Q: What does ML-PBEsol give for a (111)-oriented antiperovskite AlNSc3 surface?
A: The surface energy is 2.0 J/m².